| Crystal | Space group | Case | Functional | Remark | Result |
|---|---|---|---|---|---|
| La4RhTe3 | P2/c | - | ML-r2SCAN+rVV10 | - | ħω_p 1.51 eV |
| Hf2SiAs | P6_3/mmc | (10-11) slab | ML-DFT (PBEsol) | - | specific surface energy 1.71 J m-2 |
| Ca5Sr2O5(O2)2 | I4/mmm | - | ML-HSEsol | without LO-TO splitting | ω_max(Γ) 882 cm⁻¹ |
| BaZn3LaAlO7 | P63mc | (11-20) surface, from the bulk band edges | ML-HSE06 hybrid DFT | - | VBM depth below vacuum 6.72 eV |
| BeZnAs4 | P2_12_12_1 | - | ML-r2SCANh | without LO-TO splitting | ω_max(Γ) 524 cm⁻¹ |
| CrMn2C | P2_1/m | - | ML-r2SCAN meta-GGA | - | estimated bandgap 0.00 eV |
| a-Se0.4Ge0.26Sb0.17S0.17 | - | - | ML-HSE06 hybrid DFT | a learned potential made the glass | estimated energy gap excluding band tails 2.07 eV |
| FrFeBP2O8(OH) | P2_1/c | - | ML-r2SCAN+U | - | bulk elastic modulus 51.7 GPa |
| Cd4Te3S | P-1 | - | ML-r2SCAN+rVV10 | - | isotope-pure κ_ph at T = 300 K, averaged over directions (BTE, r2SCAN) 1.92 W m⁻¹ K⁻¹ |
| SrCaB2O5 | Pbca | (001) slab, from the bulk band edges | ML-HSE06 hybrid DFT | - | VBM depth below vacuum 6.61 eV |
| BaHf2O5 | C2/m | - | ML-r2SCAN meta-GGA | - | static dielectric constant ε_0 27.6 |
| a-S0.64Se0.36 | - | - | ML-r2SCAN+rVV10 | a learned potential made the glass | volumetric mass density 2.82 g/cc |
| MgPd14Sn | P4/mmm | Pd–Sn antisite pair, charge: 0 | ML-r2SCAN meta-GGA | - | formation energy of a close antisite pair 0.37 eV |
| MgTa2Ir3Sb3 | Cc | antimony-site germanium | ML-DD-RSH-CAM | further charges may be stable | trap level E_t − E_v (0/-) 0.02 eV |
| Li2Cd2Br6Cl3F | Pnma | - | ML-r2SCAN meta-GGA | - | bulk elastic modulus 16.7 GPa |
| HfGa3 on AlN(10-10) | - | - | ML-r2SCAN with HSE06 band edges | this method failed a lab check | Schottky barrier height for electrons 2.33 eV |
| InxGa1−xAs (x = 0.8125)/Al0.875Ga0.125As0.0625Sb0.9375 heterostructure on a (001) Al0.125Ga0.875Sb substrate | - | - | ML-HSE06 + SOC | this method failed a lab check | CBO (Al0.875Ga0.125As0.0625Sb0.9375 relative to In0.8125Ga0.1875As) 1.39 eV |
| InGaP2 | P-4m2 | gallium-site nickel | ML-r2SCAN with HSE06 band edges | further charges may be stable | trap level E_t − E_v (+/0) 0.07 eV |
| NbGa3/cadmium sulfide (10-10) stack | - | - | ML-r2SCAN meta-GGA | - | interfacial energy 0.97 J m-2 |
| Bi5Np2O12 | C2/m | - | ML-HSE06 hybrid DFT | - | estimated bandgap 2.42 eV |
| LiVSiO4 | P4122 | (111) surface | ML-r2SCAN meta-GGA | - | specific surface energy 1.49 J m-2 |
| a-Al0.61Hf0.22Ti0.09Ba0.08O1.62 | - | - | ML-r2SCAN+rVV10 | a learned potential made the glass | volumetric mass density 5.06 g/cc |
| AlAs0.125P0.375Sb0.5/Cd0.3125Mg0.6875Se0.625Te0.375 heterostructure on a (110) CdS0.6875Se0.3125 substrate | - | - | ML-HSE06 + SOC | this method failed a lab check | CBO (Cd0.3125Mg0.6875Se0.625Te0.375 relative to AlAs0.125P0.375Sb0.5) -0.09 eV |
| β-(InxGa1−x)2O3 (x = 0.25)/β-Al1.25In0.25Ga0.5O3 heterostructure on a (010) β-Ga2O3 substrate | - | - | an ML model of a dielectric-dependent hybrid + SOC | this method failed a lab check | CBO (β-Al1.25In0.25Ga0.5O3 relative to β-In0.5Ga1.5O3) 1.26 eV |